Within ML-r2SCAN shifted to the HSE06 gap, MoKAsO6 [Ima2, #46] is found to have an index of refraction n for 589 nm light of 2.13.
Zr2I3Cl3 [P-4] was studied in ML-r2SCAN+rVV10 shifted to the HSE06 gap, where its index of refraction n for 589 nm light equals 2.11.
Within ML-r2SCAN+rVV10 shifted to the HSE06 gap, C15H9BrMnBi3O3 [P-1, #2] is found to have an index of refraction n for 589 nm light of 2.26.
Within ML-r2SCAN shifted to the HSE06 gap, RhNiF6 [R-3m, #166] is found to have an index of refraction n for 589 nm light of 2.04.
Within ML-r2SCAN shifted to the HSE06 gap, Zn10Mg2Ba3N10 [Ibam, #72] is found to have an index of refraction n for 589 nm light of 2.77.
Within ML-r2SCAN shifted to the HSE06 gap, TiCeBa2S6 [P-3m1, #164] is found to have an index of refraction n for 589 nm light of 3.55.
Within ML-r2SCAN+rVV10 shifted to the HSE06 gap, CuP2Se3 [Pnma, #62] is found to have an index of refraction n for 589 nm light of 3.59.
Within ML-r2SCAN+rVV10 shifted to the HSE06 gap, C16H18Bi4Sr2O12V2 [P-1, #2] is found to have an index of refraction n for 589 nm light of 2.02.